Rough figures, taken from calculations and perturbed at random

polar orthorhombic HfO2, first-neighbour pair formed by a vacant O site and Sc at a site normally held by Hf by approximate HSE06 → binding energy (positive if they attract) (between neutral defects) 3.44 eV
wurtzite GaN, iron on the gallium site next to a S_N substitution by approximate HSE06 → charge-neutral pair binding energy 1.07 eV